Surrogate-model predictions

Lu on In's site next to interstitial C in zinc-blende InP was studied in ML-predicted HSE06, where its energy released by the reaction Lu_In(0) + C_i(-1) → Lu_In–C_i(-1) equals 0.35 eV.